SrAl3Zn3Fe5Rh (P-4m2) was studied in ML-r²SCAN, where its elastic shear modulus equals 47.4 GPa.
Within ML-r²SCAN, Sr6Ga3Ni8Sn9Ir4 (Pm) is found to have a heat of formation of -0.47 eV atom⁻¹.
Cu2GeAsS4F (P4/nmm) was studied in ML-r2SCAN+rVV10, where its heat of formation equals -0.50 eV atom⁻¹.
the BiLuO3/PbSnO3 heterojunction on a (001) La0.5Bi0.5In0.5Y0.5O3 substrate was studied in an ML model of a dielectric-dependent hybrid + SOC (remark: this method failed a lab check), where its conduction band offset E_c(PbSnO3) − E_c(BiLuO3) equals -0.97 eV.
Within ML-r2SCAN+rVV10, Li3Y3Hf3S4O8 (P2_1/m) (T = 300 K) is found to have a monoisotopic lattice thermal conductivity of 5.8 W/mK.
Rh(111)/single-layer ZrSe2 was studied in ML-r2SCAN+rVV10 with HSE06 band edges (remark: this method failed a lab check), where its Φ_Bn equals 0.41 eV.
Within ML-r²SCAN, TiP3N6 (Pnnm) is found to have an electronic contribution to the dielectric constant from r2SCAN of 5.64.
Cr(110) on NaTaO3(001) (orthorhombic perovskite structure) was studied in ML-r2SCAN+rVV10 with HSE06 band edges, where its Φ_Bn equals 0.02 eV.
Pd5Al2Si (Pbam) was studied in ML-r²SCAN, where its bulk elastic modulus equals 176 GPa.
amorphous Si0.53Hf0.28Al0.19O1.905 was studied in ML-r²SCAN (remark: a learned potential made the glass), where its static dielectric constant equals 7.25.
Within ML-r²SCAN, amorphous Al57B27Si11Ca5 oxide (remark: a learned potential made the glass) is found to have a static dielectric constant of 6.65.
the InAlAs (75% In)/InP heterojunction on a (110) InP substrate was studied in ML-HSE06 + SOC (remark: this method failed a lab check), where its conduction band offset E_c(InP) − E_c(In0.75Al0.25As) equals 0.06 eV.